Machine-learning estimates

When Y$_8$La$_5$Te$_9$P$_4$ (P4/mmm) is calculated with ML-r2SCAN+rVV10, the Young's modulus is 94 GPa.
When YBS$_3$O$_{12}$ (C2/c) is calculated with ML-DFT (r2SCAN), the Young's modulus is 72 GPa.
When Ta8CrGaPt4Au (P4/mmm) is calculated with ML-DFT (r2SCAN), the Young's modulus is 244 GPa.
When LiTa11Si24 (C2) is calculated with ML-DFT (r2SCAN), the Young's modulus is 344 GPa.
When PtTa$_2$Se$_2$ (P2$_1$/m) is calculated with ML-r2SCAN+rVV10, the Young's modulus is 123 GPa.
We ran ML-r2SCAN+rVV10 on Al$_2$Ga$_2$Be$_{11}$HgS$_{16}$Cl$_4$ (P$\bar{4}$) and found that its Young's modulus is 94 GPa.
When Al$_2$Zn$_{15}$Ca$_2$ (R$\bar{3}$m) is calculated with ML-DFT (r2SCAN), the Young's modulus is 141 GPa.
We ran ML-DFT (r2SCAN) on Dy2ReO5 (P4/n) and found that its Young's modulus is 186 GPa.